Estimates for ideal, clean interfaces

* Au$_{2}$O$_{3}$(010)/OsP$_{2}$(001) junction: ML-estimated r2SCAN+rVV10 W$_{sep}$ 3.59 J/m²
* Pm-3m KTaO3(110) on Pnma Sr3SiO(100): ML-estimated r2SCAN+rVV10 W$_{sep}$ 1.13 J/m²
* InAs(111)A/Bi$_{2}$Te$_{3}$(0001) junction: ML-estimated r2SCAN+rVV10 W$_{sep}$ 0.47 J/m²
* C2/m MgMoO4(110) on Pnma BaI2(001): ML-estimated r2SCAN+rVV10 W$_{sep}$ 0.3 J/m²
* CaTi$_{2}$O$_{4}$(001)/Cu$_{2}$ZnSiS$_{4}$(110) junction: ML-estimated r2SCAN+rVV10 (remark: this method failed a lab check: work of separation) W$_{sep}$ 0.98 J/m²
* In(101)/β-NaFeO2-type MgSiN$_{2}$(100) interface: ML-estimated r2SCAN+rVV10 (remark: this method failed its lab check) W$_{sep}$ 1.28 J/m²
* tetragonal K₂PtCl₄(111) deposited on cubic Rb₂S(110): ML-estimated r2SCAN+rVV10 W$_{sep}$ 0.42 J/m²
* Pt(111)/TiPtGe(100) junction: ML-estimated r2SCAN+rVV10 (remark: this method failed a lab check: work of separation) W$_{sep}$ 4.01 J/m²
* Cmcm ScGe2(010) on R-3m NaInS2(10-14): ML-estimated r2SCAN+rVV10 (remark: this method failed a lab check: work of separation) W$_{sep}$ 1.53 J/m²
* TiO$_{2}$(101) [P4$_{2}$/mnm]/SrSe(100) junction: ML-estimated r2SCAN+rVV10 W$_{sep}$ 0.87 J/m²
* FeRh(110)/CoSi(100) junction: ML-estimated r2SCAN+rVV10 W$_{sep}$ 3.92 J/m²
* RuAl(110)/cubic CuI(110) junction: ML-estimated r2SCAN+rVV10 (remark: this method failed a lab check: work of separation) W$_{sep}$ 1.37 J/m²
* Ti$_{2}$N(110)/Nb(100) junction: ML-estimated r2SCAN+rVV10 W$_{sep}$ 3.71 J/m²
* KDyS$_{2}$(0001)/Sr$_{4}$P$_{2}$O(110) junction: ML-estimated r2SCAN+rVV10 W$_{sep}$ 0.79 J/m²
* ZrTe(10-11)/Mg(0001) junction: ML-estimated r2SCAN+rVV10 W$_{sep}$ 1.47 J/m²
* YB$_{2}$(11-20)/Sc$_{5}$Ge$_{3}$(10-10) junction: ML-estimated r2SCAN+rVV10 W$_{sep}$ 2.75 J/m²